Formula; Method; Interface energy [J/m²]
BaSi/Ga2AsSb (110); ML-r²SCAN; -0.53